These calculated values have been blurred a little, so none is exact.

For the Sr-Mg pair (Sr_Hf–Mg_Hf) in HfZrO₄ (Pc, long-range-ordered alloy) (remark: the host may rearrange around Mg_Hf–Sr_Hf(+1)), we find the approximate PBE0 (+1/0) charge transition level above the VBM to be 1.63 eV.
Method: approximate hybrid DFT (HSE06); property: acceptor ionization energy (0/−1); structure: Y on Hf's site next to Zr on Hf's site in monoclinic HfO2 (P21/c); value: about 0.61 eV.
The value we adopt for the approximate DFT (r2SCAN) acceptor ionization energy (0/−1) of Al on Si's site next to C on O's site in α-quartz SiO2 (P3221) (remark: Al_Si–C_O(0) has rearranged away from the named sites; Al_Si–C_O(-1) is lower with its parts further apart) is 2.8 eV.
Estimated (+1/0) charge transition level above the VBM for the vacancy-S pair (V_O–S_O) in monoclinic HfO₂ (P2₁/c) (remark: a level of S_O–v_O may be missing) (approximate hybrid DFT (HSE06)): about 4.17 eV.
